compound; symmetry; functional; B0 [GPa]
Al1 O12 Re4; No. 14; ML-DFT-PBEsol; 191